Estimated by a model fitted to DFT

Task: estimate the estimated HSE06 result for a Mn–F defect pair (Mn$_{\mathrm{i}}$–F$_{\mathrm{Te}}$) in cubic ZnTe.
Answer: association energy for neutral pair from neutral constituents (positive if bound) 1.45 eV

Task: estimate the surrogate HSE06 result for In hopping between interstitial positions in SnO (space group P4/nmm, tetragonal) (tetragonal, 3+ charge state).
Answer: migration barrier 0.81 eV

Task: estimate the estimated HSE06 result for a Cu–C defect pair (Cu$_{\mathrm{i}}$–C$_{\mathrm{O}}$) in hexagonal La$_2$O$_3$.
Answer: association energy for C$_{\mathrm{O}}^{+2}$ + Cu$_{\mathrm{i}}^{+1}$ -> (C$_{\mathrm{O}}$–Cu$_{\mathrm{i}}$)$^{+3}$ (positive if bound) 0.46 eV

Task: estimate the ML-predicted HSE06 result for a Sr–La defect pair (Sr$_{\mathrm{Si}}$–La$_{\mathrm{Si}}$) in zircon (ZrSiO$_4$).
Answer: association energy for neutral pair from neutral constituents (positive if bound) -0.44 eV